Estimated by a model fitted to DFT

According to surrogate r2SCAN+rVV10, Pd5B2 (201) [C2/c] grown on Na2PtO2 (010) [Immm] (remark: this method failed a lab check: work of separation) has a W_sep of 1.39 J/m2.
According to surrogate r2SCAN+rVV10, Cr2AlC (0001) [P63/mmc] grown on LaMg (110) [Pm-3m] has a W_sep of 3.04 J/m2.